Source of all values: a machine-learned model estimating the named method's output, not calculations or measurements. Some random noise has been added.

At the ML-predicted HSE06 level, the total complex binding energy (summed formation energies of the neutral constituents minus that of the neutral cluster) for a vacancy with one Te and two P on neighbouring lattice sites in Ge (Fd-3m) is about 5.4 eV.
For a system consisting of a complex of one O atom in an interstitial position and Te on a host lattice site at nearest-neighbour separation in Ge (Fd-3m) (remark: all defects neutral), the ML-predicted HSE06 pair binding energy is 0.7 eV.
Evaluating the solute segregation energy (energy with the dopant at its preferred interface site less that with it in the semiconductor) for one Ni atom in an interstitial position at the junction of RhO2 and SiGe(001) (remark: an idealized interface) with ML-predicted r2SCAN gives about -1.78 eV.
The short answer is that the ML-predicted HSE06 pairwise binding energy for P substituting for Ge next to interstitial Na in SiGe, ordered as zinc blende (the real alloy is random) (remark: all defects neutral) is about 0.42 eV.
The short answer is that the ML-predicted r2SCAN segregation energy (final minus initial energy as the dopant leaves the semiconductor interior for the best interface site) for the Ti_i defect at the interface of ErPt3 (relaxed from COD 1524324) on SiGe(001) (remark: an idealized interface) is -2.3 eV.
For a complex of F substituting for O and Ca substituting for Al at nearest-neighbour separation in θ-Al2O3, the binding energy (neutral pair relative to its separate neutral parts, positive if bound) expected from ML-predicted HSE06 is 5.85 eV.
According to ML-predicted HSE06, the cluster binding energy (isolated neutral vacancy and dopants minus the neutral cluster) for a monovacancy with four Si substituted in its first shell in germanium equals 0.4 eV.
For the pairing energy (isolated neutral defects minus neutral pair, positive if bound) for the Si_C substitutional defect immediately neighbouring a single Cr interstitial in diamond, the ML-predicted HSE06 value is 1.1 eV.
For one Co atom in an interstitial position in the interfacial region of Zr/Si(111) (remark: an idealized interface), we find the ML-predicted r2SCAN segregation energy (energy change on moving the dopant from inside the semiconductor to its most stable interface site) to be -2.06 eV.
This section concerns the Pd(001)/CdF2(111) (fluorite structure) stack with an amount of Cl equivalent to 1/2 ML between the layers (remark: not checked against measurements), whose work of separation (relaxed separated slabs minus the joined interface, per unit area, with the impurity on its preferred side) in ML-predicted r2SCAN is about 0.2 J/m2.
